# Learned estimates of DFT results for real and hypothetical materials (not simulated directly)

Calculations on a neutral Ni monovacancy in orthorhombic Ni2InP (nickel indium phosphide) (Pbca) (Ni-rich) with ML-r²SCAN yield a ΔE_f of 1.02 eV.

Calculations on tetragonal BaSm2PdO5 (barium samarium palladium oxide) (P4/mbm) with ML-r²SCAN yield a static ε_r of 22.9.

With ML-r²SCAN, we obtain for the (001) face of orthorhombic Hf24AlSi7 (hafnium aluminum silicide) (Fmmm) a workfunction of 3.94 eV.

Calculations on the (105) surface of KCu2S2 (I4/mmm) with ML-r2SCAN+rVV10 yield an E_surf of 0.47 J/m2.